{"compound": "Lu3Os4Si13", "space_group": "Pm-3n", "method": "ML-r2SCAN", "modulus of rigidity [GPa]": 91}
{"compound": "C7H20ClO2PGe2", "space_group": "P-1", "method": "ML-r²SCAN+rVV10", "modulus of rigidity [GPa]": 4.68}
{"compound": "Mg4Ta3W2Au5", "space_group": "P4/mmm", "method": "ML-r2SCAN", "modulus of rigidity [GPa]": 55}
{"compound": "AcB3O6", "space_group": "R-3c", "method": "ML-r²SCAN+rVV10", "modulus of rigidity [GPa]": 27.0}
{"compound": "Al8Fe9Cu3Sn4", "space_group": "P6_3mc", "method": "ML-r2SCAN", "modulus of rigidity [GPa]": 62}
{"compound": "AgCo2O4", "space_group": "Pmm2", "method": "ML-r²SCAN+U", "modulus of rigidity [GPa]": 41.8}
{"compound": "ScZr2NbC4", "space_group": "P4/nmm", "method": "ML-PBEsol", "modulus of rigidity [GPa]": 174}
{"compound": "MgAuSe", "space_group": "P-3m1", "method": "ML-r2SCAN", "modulus of rigidity [GPa]": 12.5}